At the ML-r2SCAN level, the neutral V_Sn defect in lithium cerium tin sulfide Li₂CeSnS₄ (space group P2/m, monoclinic) (at the Sn-rich extreme) shows an energy of formation of 1.72 eV.
At the ML-r2SCAN level, a neutral Zr vacancy in Zr4SnN2S (space group P-6m2) (Zr-rich) shows an energy of formation of 2.05 eV.
According to ML-r²SCAN+rVV10, the neutral V_Sb defect in BiSb₃Te₆ (space group R3̄m, rhombohedral) (at the Sb-rich extreme) has an energy of formation of 1.07 eV.
According to ML-r2SCAN, a neutral Co vacancy in CoAg4 (space group I4/m) (Co-rich) has an energy of formation of 0.39 eV.
At the ML-r2SCAN level, the neutral V_B defect in tantalum boride Ta₃B₄ (space group Immm, orthorhombic) (at the B-rich extreme) shows an energy of formation of 0.81 eV.
According to ML-HSE06, the neutral V_O defect in AcScB₂O₆ (space group R3̄, rhombohedral) (at the O-rich extreme) has an energy of formation of 6.50 eV.
At the ML-r2SCAN level, the neutral V_Sn defect in scandium tin sulfide Sc₇SnS₅ (space group Cmcm, orthorhombic) (at the Sn-rich extreme) shows an energy of formation of 2.64 eV.
According to ML-r²SCAN+rVV10, a neutral Re vacancy in (NH4)2ReBr6 (space group Fm-3m) (Re-rich) has an energy of formation of 4.02 eV.
At the ML-r2SCAN level, a neutral O vacancy in FrUO2(NO3)3 (space group R-3c) (O-rich) shows an energy of formation of 1.12 eV.
According to ML-r2SCAN, the neutral V_N defect in scandium titanium nitride ScTi₅N₃ (space group Imma, orthorhombic) (at the N-rich extreme) has an energy of formation of 4.59 eV.
At the ML-r2SCAN level, the neutral V_B defect in Fe₅SeB₂ (space group I4/mcm, tetragonal) (at the B-rich extreme) shows an energy of formation of 1.03 eV.
According to ML-HSE06+D3, the neutral V_Te defect in ErGeTe₃ (space group R3̄, rhombohedral) (at the Te-rich extreme) has an energy of formation of 2.05 eV.
According to ML-r2SCAN, the neutral V_Te defect in Th₂Ge₃Te (space group Ama2, orthorhombic) (at the Te-rich extreme) has an energy of formation of 3.28 eV.
At the ML-r2SCAN level, the neutral V_B defect in manganese cobalt boride MnCoB (space group Pnma, orthorhombic) (at the B-rich extreme) shows an energy of formation of 1.87 eV.
According to ML-r2SCAN, a neutral Co vacancy in Co (space group Fm-3m) (Co-rich) has an energy of formation of 1.85 eV.
At the ML-r²SCAN0 level, a neutral O vacancy in C3H7CdCl2NO2 (space group Pna21) (O-rich) shows an energy of formation of 3.38 eV.
At the ML-r²SCAN+rVV10 level, a neutral Ag vacancy in Ag2HgSnS4 (space group I-42m) (Ag-rich) shows an energy of formation of 0.74 eV.
At the ML-r²SCAN+U level, the neutral V_O defect in langbeinite-type K₂Ni₂S₃O₁₂ (at the O-rich extreme) shows an energy of formation of 3.09 eV.
At the ML-r2SCAN level, the neutral V_Pd defect in Ba-Pd-In compound BaPdIn (space group Pnma, orthorhombic) (at the Pd-rich extreme) shows an energy of formation of 1.36 eV.
At the ML-r²SCAN+rVV10 level, a neutral Se vacancy in Rb3YSb2Se6 (space group C2/m) (Se-rich) shows an energy of formation of 2.71 eV.
At the ML-r²SCAN+rVV10 level, a neutral S vacancy in Rh2ZrS5 (space group P-62m) (S-rich) shows an energy of formation of 1.99 eV.
According to ML-r2SCAN, a neutral As vacancy in PtGeAs (space group P21/c) (As-rich) has an energy of formation of 2.90 eV.
According to ML-r²SCAN+rVV10, the neutral V_B defect in SrB₂Se₄ (space group Cccm, orthorhombic) (at the B-rich extreme) has an energy of formation of 2.53 eV.
According to ML-r2SCAN, a neutral Ir vacancy in MnFe4Co3Ge4Ir4 (space group R-3m) (Ir-rich) has an energy of formation of 0.30 eV.
At the ML-r2SCAN level, the neutral Vac_N defect in VTi₃C₃N (space group I4₁32, cubic) (at the N-rich extreme) shows an energy of formation of 2.87 eV.
According to ML-r2SCAN, a neutral O vacancy in AgLuO2 (space group R-3m) (O-rich) has an energy of formation of 4.73 eV.
At the ML-r2SCAN level, the neutral V_Se defect in yttrium selenide Y₂Se₃ (space group Fddd, orthorhombic) (at the Se-rich extreme) shows an energy of formation of 4.48 eV.
According to ML-r²SCANh, the neutral V_O defect in MgYNd₂O₅Cl (space group P2₁/c, monoclinic) (at the O-rich extreme) has an energy of formation of 6.73 eV.
At the ML-r²SCAN+U level, the neutral V_Zn defect in zinc nickel oxide ZnNi₃O₄ (space group R3m, rhombohedral) (at the Zn-rich extreme) shows an energy of formation of 4.29 eV.
At the ML-r2SCAN level, a neutral Cu vacancy in K2Cu2ThSe4 (space group C2/m) (Cu-rich) shows an energy of formation of 0.33 eV.
According to ML-r²SCAN+U, the neutral Vac_O defect in magnesium nickel vanadium oxide Mg₁₄NiVO₁₆ (space group Pmmm, orthorhombic) (at the O-rich extreme) has an energy of formation of 6.41 eV.
At the ML-r2SCAN level, a neutral Cr vacancy in Cr2InC (space group P63/mmc) (Cr-rich) shows an energy of formation of 1.63 eV.